Estimates, from a fitted model

# ML-estimated band-gap energy [eV]; ML-estimated thermal conductivity [W/mK]; ML-estimated Young modulus [GPa]; ML-estimated bulk modulus B [gigapascals]; ML-estimated atomic volume [Å³]
Nd<sub>2</sub>Si<sub>2</sub>Se<sub>7</sub>, 1.9 0.79 53 44 26
Cs<sub>2</sub>Na<sub>0.95</sub>Rb<sub>0.05</sub>FeCl<sub>6</sub>, 2.3 0.99 26.4 22 28
Mo<sub>3</sub>Hg<sub>5</sub>Cl<sub>2</sub>O<sub>13</sub>, 3.3 1.01 44.6 54 16.1
In<sub>5</sub>Zn<sub>4</sub>CsSe<sub>12</sub>, 2.0 1.24 43.6 31 28
Mg<sub>0.9</sub>Sn<sub>0.1</sub>O, 5.9 6.2 248 140 10.0
Tl3As7Pb5S20, 1.8 0.62 32.1 26 25
HfLi<sub>2</sub>N<sub>2</sub>, 2.7 10.2 263 130 10.1
SrLaSn2S6, 1.3 0.74 66 56 23
Ba3TlSbTe5, 1.0 0.436 39.9 27 38
ZnTl<sub>2</sub>Cl<sub>4</sub>, 4.1 0.53 18.9 17 29
Rb<sub>0.45</sub>LiTiCu<sub>2.55</sub>Te<sub>4</sub> (P-43m, cubic), 1.1 1.31 34.9 28 27
Na<sub>2</sub>BaSiS<sub>4</sub>, 4.2 1.34 43.2 35 24
Sb<sub>0.9</sub>As<sub>0.1</sub>SBr, 2.1 0.86 26.8 21 27
Li<sub>1.9</sub>Sr<sub>0.1</sub>BaSi, 0.71 1.32 42.3 29 25
AlCoSeO, 1.4 6.5 98 69 15.4
Al<sub>3</sub>In<sub>2</sub>Dy<sub>3</sub>O<sub>12</sub>, 4.8 4.70 222 170 11.9
ZnNi<sub>0.95</sub>Co<sub>0.05</sub>PtO<sub>4</sub>, 2.4 5.0 154 180 10.9
CdS0.13Te0.87, 1.4 1.89 39.5 44 32
Zn0.6Mn0.4GeN2, 2.7 11.6 209 170 11.9
InTl<sub>2</sub>AlS<sub>4</sub>, 2.5 0.59 37.5 30 25
H<sub>1.764</sub>CrAs<sub>0.02</sub>F<sub>0.196</sub>, 1.8 5.6 95 64 8.1
KCl<sub>0.8</sub>O<sub>0.2</sub>, 3.5 1.54 24.0 19 28
Mo<sub>0.85</sub>W<sub>0.15</sub>Se<sub>2</sub>, 1.5 24.6 84 47 20
Na<sub>3</sub>SBr<sub>0.55</sub>I<sub>0.45</sub>, 3.3 1.37 32.9 23 27
Ga<sub>2</sub>Na<sub>2</sub>SiO<sub>6</sub>, 5.0 3.54 92 72 12.9
PbBi<sub>0.8</sub>Sn<sub>1.2</sub>Te<sub>4</sub>, 0.17 0.60 46.8 36 33
RbHS<sub>0.75</sub>Se<sub>0.25</sub>, 3.7 1.08 19.0 14 25
NaRb<sub>2</sub>Ge<sub>3</sub>Se<sub>3</sub>O<sub>9</sub>F<sub>9</sub>, 5.4 1.23 44.1 26 15.4
Al<sub>0.06</sub>Ga<sub>0.94</sub>As, 1.5 15.5 110 74 23
Sr<sub>2</sub>FeTa<sub>0.5</sub>Nb<sub>0.5</sub>O<sub>6</sub>, 2.3 3.04 196 160 12.5
Rb<sub>2</sub>HgSe<sub>2</sub>H<sub>4</sub>O<sub>2</sub> (Cccm, orthorhombic), 2.4 0.77 21.5 17 19.3
Ti<sub>2</sub>RbGeH<sub>3</sub>Se<sub>8</sub>, 1.2 0.83 29.3 19 23